Estimates for ideal, clean interfaces

| compound | theory | remark | work of separation W_sep [J/m2] |
|---|---|---|---|
| TiSi (210) grown on TiSe (101̄0) | ML-predicted r2SCAN+rVV10 | - | 1.4 |
| Ti₃InN (111) grown on BiTaO₄ (010) | ML-predicted r2SCAN+rVV10 | this method failed a lab check: work of separation | 2.1 |
| Ta (110) grown on Ti₆Ge₅ (011) | ML-predicted r2SCAN+rVV10 | - | 3.7 |
| PtSn (101̄1) grown on Ta₅B₆ (010) | ML-predicted r2SCAN+rVV10 | - | 3.7 |